ML-r2SCAN and r2SCAN+rVV10 gives Ce$_{2}$O$_{2}$(TeO$_{3}$) (space group Aem2) a max. polar LO freq. of 764 cm-1.